{"compound": "a-SiO₂/a-HfO₂ heterostructure with a ternary oxide interlayer of 50 cation% Cs and 50 cation% Lu at a cation sheet density of 10.9×10¹⁴ cm⁻²", "method": "ML-DFT-r2SCAN", "remark": "a learned potential made the glass; this method failed a lab check; the HfO2 is largely crystalline", "change in threshold voltage [V]": -1.094}
{"compound": "PdPb2 on diamond(001)", "method": "ML-r2SCAN with HSE06 band edges", "remark": "this method failed a lab check", "Schottky barrier Φn [eV]": 4.39}
{"compound": "Zr₀.₈Si₀.₂O₂ on a GaN substrate", "method": "ML-r2SCAN with hybrid band edges", "remark": "a learned potential made the glass; this method failed a lab check", "electron tunneling barrier [eV]": 1.77}
{"compound": "VFe₁₄Co intermetallic", "space_group": "Cmmm", "system": "(061) facet", "method": "ML-DFT-PBEsol", "work function φ [eV]": 4.60}
{"compound": "tetragonal Bi₂O₂Se (103)/tetragonal HgCdTe₂ (001) [zincblende (100)] heterojunction", "method": "ML-r2SCAN+rVV10 with HSE06 band edges", "valence band offset Ev(Bi₂O₂Se) − Ev(HgCdTe₂) [eV]": -0.75}
{"compound": "ordered Sc₀.₂Ga₀.₈N", "space_group": "R3m", "system": "H interstitial", "method": "ML-DD-RSH-CAM", "remark": "further charges may be stable", "(+1/0) level relative to the valence band maximum [eV]": 3.17}
{"compound": "SrSnO₃/K₀.₅Na₀.₅SbO₃ interface, (001) orientation, at the in-plane lattice constant of PrScO₃", "method": "an ML model of a dielectric-dependent hybrid+SOC", "remark": "this method failed a lab check", "conduction band offset Ec(K₀.₅Na₀.₅SbO₃) − Ec(SrSnO₃) [eV]": -2.23}
{"compound": "(10-10)-oriented serpentine Co₃Si₂O₅(OH)₄ surface", "space_group": "P31m", "system": "from the bulk band edges", "method": "ML-DFT-HSE06", "ionization potential [eV]": 6.32}
{"compound": "K₀.₅Ag₀.₅SbO₃/PbSnO₃ interface, (001) orientation, at the in-plane lattice constant of LSAT", "method": "an ML model of a dielectric-dependent hybrid+SOC", "remark": "this method failed a lab check", "conduction band offset Ec(PbSnO₃) − Ec(K₀.₅Ag₀.₅SbO₃) [eV]": 2.12}
{"compound": "ordered Sb₂Se₁.₅S₁.₅", "space_group": "P2₁/m", "system": "neutral vacant Sb site, Sb-rich conditions", "method": "ML-r2SCAN+rVV10", "formation enthalpy [eV]": 2.15}
{"compound": "Hf₃Nb/HfSiO₄ gate stack", "method": "ML-DFT-r2SCAN", "remark": "a learned potential made the glass", "unrelaxed work of adhesion [J/m2]": 3.02}
{"compound": "CaZrV2O8", "space_group": "I-4m2", "system": "F on O's site", "method": "ML-r2SCAN with HSE06 band edges", "remark": "further charges may be stable", "(+1/0) level relative to the valence band maximum [eV]": 3.17}
{"compound": "In0.1875Ga0.8125As/In0.5Al0.125Ga0.375As0.8125Sb0.1875 on In0.25Al0.75As(001)", "method": "ML-HSE06+SOC", "remark": "this method failed a lab check", "conduction band offset Ec(In₀.₅Al₀.₁₂₅Ga₀.₃₇₅As₀.₈₁₂₅Sb₀.₁₈₇₅) − Ec(In₀.₁₈₇₅Ga₀.₈₁₂₅As) [eV]": 0.03}
{"compound": "copper beryllium boride Cu₃BeB₅", "space_group": "R32", "method": "ML-DFT-r2SCAN", "intrinsic resistivity at 300 K [micro-ohm cm]": 13.4}
{"compound": "BaCa₆Sb₂As₂O₁₇", "space_group": "P1", "method": "ML-DFT-r2SCAN", "mh* [m_e]": 8.8}
{"compound": "crystalline Pt₃SnN₄/HfSiO₄ gate stack, interfacial oxygen 7 nm⁻²", "method": "ML-DFT-r2SCAN", "remark": "a learned potential made the glass; this method failed a lab check", "effective metal work function [eV]": 5.70}
{"compound": "Si5Ag10B5Pd18Pt12", "space_group": "Cmmm", "method": "ML-DFT-r2SCAN", "ΔEf [eV/atom]": -0.34}
{"compound": "film of ErS on Si (001)", "method": "ML-r2SCAN with HSE06 band edges", "remark": "this method failed a lab check; 4f levels left out", "Schottky barrier Φn [eV]": 0.50}
{"compound": "yttrium magnesium tin oxide Y₂MgSnO₆", "space_group": "R-3", "method": "ML-r2SCAN+U", "estimated band gap Eg [eV]": 4.74}
{"compound": "tetragonal NbPd₃ (112)/tetragonal ScPO₄ (100)", "method": "ML-r2SCAN+rVV10", "remark": "this method failed a lab check", "work of separation [J/m2]": 1.17}
{"compound": "film of Mo₃Ga on InAlP₂ (001)", "method": "ML-DFT-r2SCAN", "interface energy [J/m2]": 0.95}
{"compound": "strontium phosphide SrP₁₀", "space_group": "Cmc2₁", "system": "C atom occupying a P lattice site, under the most favorable growth conditions for the defect", "method": "ML-r2SCAN with HSE06 band edges", "remark": "further charges may be stable", "defect formation energy E^f for a mid-gap Fermi level [eV]": 1.81}
{"compound": "Bi₂SO₄(CO₃)₂", "space_group": "C2/c", "method": "ML-r2SCAN+rVV10", "ΔEf [eV/atom]": -1.45}
{"compound": "TiPt3 on In2AsP(001)", "method": "ML-DFT-r2SCAN", "interface energy [J/m2]": 0.76}